# Learned estimates of DFT results for possibly hypothetical materials (not first-principles results)

With ML-r²SCAN+U and HSE06, we obtain for triclinic CoV3(PO4)6 in P1 an ε_s of 15.9.

Calculations on paired Ag-on-Rh and Rh-on-Ag antisites in orthorhombic Ba3Rh4Ag4 in Immm (charge: 0) with ML-DFT-r2SCAN yield an energy required to interchange two atoms on nearby lattice sites of -0.11 eV.

Calculations on Y3CrO6 in R-3 with ML-r²SCAN+U and HSE06 yield an ε_s of 11.6.

Calculations on the tetragonal MgEu4O5(211) surface in I4/m with ML-DFT-r2SCAN yield a surface energy per unit area of 0.79 J m⁻².